Neither calculated nor measured, every value below is a machine-learned model's estimate of what the named method would find. Some random noise has been added.

Method: ML-estimated r2SCAN; property: interfacial dopant segregation energy; structure: the P-on-Si substitution placed at the RuO2 (rutile type)-on-SiGe(110) interface (remark: an idealized interface); value: about -1.04 eV.
Evaluating the solute segregation energy (energy with the dopant at its preferred interface site less that with it in the semiconductor) for one Ru atom in an interstitial position at the interface of ScIr on Si(110) (remark: an idealized interface) with ML-estimated r2SCAN gives -1.94 eV.
Estimated dopant segregation energy (best interface site relative to the semiconductor interior, negative if the interface is preferred) for the Sn-on-Ge substitution at an interface site in the amorphous Ho0.7Si0.3O1.41N0.16/Ge(001) stack (remark: an idealized interface; a learned potential made the glass) (ML-estimated r2SCAN): 0.0 eV.
Method: ML-estimated r2SCAN; property: interface segregation energy (referenced to the dopant inside the semiconductor, negative if the best interface site attracts it); structure: the Cr3Si (A15)/SiGe(001) interface with the Mg_Si substitutional defect (remark: an idealized interface); value: about -2.42 eV.
Using ML-estimated r2SCAN, we find that the segregation energy for CoSi2 on Si(110) with an extra Cu atom between lattice sites at the interface (remark: an idealized interface) is -1.34 eV.
The short answer is that the ML-estimated r2SCAN segregation energy (final minus initial energy as the dopant leaves the semiconductor interior for the best interface site) for an extra Zr atom between lattice sites at the Si(111) face beneath a layer of Mo (remark: an idealized interface) is about -2.4 eV.
What does ML-estimated r2SCAN give for the segregation energy of the Y5Si3 (Mn5Si3 type)/Ge(001) heterointerface hosting substitutional B on the Ge site (remark: an idealized interface)? -0.9 eV.
Based on ML-estimated r2SCAN, the interface segregation energy (lowest-energy interface site minus semiconductor bulk site) for an extra C atom between lattice sites located at the Si(110)/Al (fcc) boundary (remark: an idealized interface) is estimated at -2.36 eV.
Evaluating the solute segregation energy (energy with the dopant at its preferred interface site less that with it in the semiconductor) for an interface between Ir (fcc) and Si(001) containing interstitial Cr (remark: an idealized interface) with ML-estimated r2SCAN gives -2.7 eV.
ML-estimated r2SCAN segregation energy per dopant atom for a single P atom replacing Si at the plane of contact between BaGe6 (relaxed from COD 4341768) and Si(110) (remark: an idealized interface): -0.9 eV.
In this work, the dopant segregation energy (best interface site relative to the semiconductor interior, negative if the interface is preferred) for an interstitial Ni atom at the buried interface of NiGe-covered Si(001) (remark: an idealized interface) at the ML-estimated r2SCAN level is about -1.5 eV.
The segregation energy (minimum dopant energy over interface sites minus its energy within the semiconductor) obtained with ML-estimated r2SCAN for the V2C (relaxed from COD 1533881)/Si(001) interface with one B atom in an interstitial position (remark: an idealized interface) is about -3.8 eV.
The ML-estimated r2SCAN functional places the interface segregation energy for interstitial Hf where Nb meets Si(110) (remark: an idealized interface) at -2.58 eV.
The segregation energy (energy change on moving the dopant from inside the semiconductor to its most stable interface site) for an interstitial Sc atom at the Si(001) face beneath a layer of Ir (fcc) (remark: an idealized interface), according to ML-estimated r2SCAN, is -3.3 eV.
The ML-estimated r2SCAN number for the solute segregation energy (energy with the dopant at its preferred interface site less that with it in the semiconductor) of C on a host lattice site located at the Si(110)/VPt2 boundary (remark: an idealized interface) is -0.7 eV.
Our ML-estimated r2SCAN estimate of the segregation energy (best interface site versus semiconductor bulk, negative values favour pile-up) for C on a host lattice site at the Si(111) face beneath a layer of PtIn2 (remark: an idealized interface) is -0.80 eV.
